Machine-learning estimates, not calculations

rhombohedral Cs₂O (101̄4) grown on cubic K₂SiF₆ (110) by ML-r²SCAN+rVV10 -> work of separation W_sep 0.38 J/m2
P-3m1 Ag2F(10-10) on P63/mmc Os(0001) by ML-r²SCAN+rVV10 -> work of separation W_sep 2.26 J/m2